Properties predicted by machine learning (not calculations)

| Crystal | Symmetry | Case | Method | Remark | Result |
|---|---|---|---|---|---|
| amorphous Ge90As10 oxide | - | - | ML-r²SCAN | a learned potential made the glass | static dielectric constant 5.76 |
| amorphous Si0.74Ba0.21B0.05O1.14N0.42 | - | - | ML-r²SCAN | a learned potential made the glass | static dielectric constant 7.8 |
| Ga3Mg on ZrO2 | - | - | ML-r²SCAN | a learned potential made the glass | unrelaxed work of separation 1.54 J/m² |
| monoclinic La2NbN3 | C2/c | - | ML-r²SCAN | - | predicted band gap 0.00 eV |
| (110)-oriented tetragonal ZnY2In surface | P4mm | - | ML-r²SCAN | - | work function 3.56 eV |
| (100)-oriented monoclinic Rb3AsTe3 surface | C2/c | - | ML-r2SCAN+rVV10 | - | surface energy 0.24 J/m² |
| KTa0.75Nb0.25O3/PbTiO3 on KTa0.5Sb0.5O3(001) | - | - | an ML model of a dielectric-dependent hybrid + spin-orbit coupling | this method failed a lab check | hole barrier from the first layer into the second -1.14 eV |
| amorphous Si67Zr27B6 oxide | - | - | ML-r2SCAN+rVV10 | a learned potential made the glass | density 2.95 g/cm³ |
| BaSr14HgGe7S30 | P21 | interstitial H | ML-HSE06 | further charges may be stable | transition level above valence band (+1/0) 2.07 eV |
| Si0.25Ge0.6875Sn0.0625/GaAsP (6.25% P) heterojunction, coherently strained to (001)-oriented In0.125Ga0.875As | - | - | ML-HSE06 + spin-orbit coupling | this method failed a lab check | electron barrier from the first layer into the second -0.01 eV |
| PbSnO3/NaTaO3 heterojunction, coherently strained to (001)-oriented Ba0.5Sr0.5TiO3 | - | - | an ML model of a dielectric-dependent hybrid + spin-orbit coupling | this method failed a lab check | hole barrier from the first layer into the second 0.69 eV |
| cubic ScAs(100) on cubic PbTiO3(100) | - | - | ML-r2SCAN+rVV10 with HSE06 band edges | this method failed a lab check | electron barrier 0.20 eV |
| monoclinic WO2(TeO3) | Cc | - | ML-r²SCAN | without LO-TO splitting | top optical phonon 978 cm⁻¹ |
| tetragonal BaBi2Fe2O7 | I4/mmm | - | ML-r²SCAN | - | energy of formation -1.74 eV per atom |
| hexagonal Cs3LiBe6S8 | P63 | at 300 K | ML-r2SCAN+rVV10 | - | isotopically pure lattice thermal conductivity 2.77 W/(m K) |
| amorphous Al2O3–Y2O3–ZrO2 (41 mol% Al2O3, 29.9 mol% Y2O3, 29.1 mol% ZrO2) | - | - | ML-r²SCAN | a learned potential made the glass | static dielectric constant 14.8 |
| rhombohedral HfMg6Zr2Sn3 | R-3m | - | ML-PBEsol + spin-orbit coupling | - | resistivity at 300 K 39.8 μΩ cm |
| triclinic BiAl7Pt8O28 | P1 | - | ML-HSE06 | - | energy of formation -1.55 eV per atom |
| orthorhombic MnPdPt2O6 | Cmmm | - | ML-r2SCAN+U | - | hole mass 1.44 m_e |
| SrTi0.75Ge0.25O3/AgTaO3 heterojunction, coherently strained to (001)-oriented Ba0.5Pb0.5TiO3 | - | - | an ML model of a dielectric-dependent hybrid + spin-orbit coupling | this method failed a lab check | electron barrier from the first layer into the second 0.07 eV |
| orthorhombic Cs2NaNbSe4 | P212121 | - | ML-HSEsol | - | predicted band gap 2.73 eV |
| orthorhombic Sc6GeTe2 | Pnma | - | ML-r²SCAN | - | shear modulus 45.2 GPa |
| K3Au7 | Cmmm | (110) surface | ML-r2SCAN+rVV10 | - | work function 3.01 eV |
| benitoite-type BaTiSi3O9(0001) on a cubic CaI2(111) substrate | - | - | ML-r2SCAN+rVV10 | this method failed a lab check | work of separation 0.74 J/m² |
| (10-12)-oriented hexagonal YNbN2 surface | P63/mmc | - | ML-r²SCAN | - | work function 3.39 eV |
| monoclinic FeF3 | C2/c | - | ML-r2SCAN+U and HSE06 | - | static permittivity 7.6 |
| (101)-oriented orthorhombic BaAl3GaSnTe8 surface | Imma | - | ML-r²SCAN | - | surface energy 0.20 J/m² |
| amorphous Y89Si5B6 (at.%) | - | - | ML-r²SCAN | a learned potential made the glass; the modulus is about 15% above a fully relaxed glass's | Young's modulus 40.6 GPa |
| tetragonal CaLaSi4As4 | P4/mmm | - | ML-r²SCAN | - | bulk modulus 66 GPa |
| TiSi3 on ZrO2, with 2 interfacial O atoms per nm² | - | - | ML-r²SCAN | a learned potential made the glass | unrelaxed work of separation 2.88 J/m² |
| (111)-oriented triclinic Y8Te7SeS4 surface | P1 | - | ML-r2SCAN+rVV10 | - | ionization potential 5.47 eV |
| Tc3Ru on ZrO2 | - | - | ML-r²SCAN | a learned potential made the glass | unrelaxed work of separation 2.60 J/m² |